ML-DFT-r2SCAN predicts that monoclinic Zn5Fe2Cu5O13 (C2/m) has a total (electronic + ionic) dielectric constant of 14.0.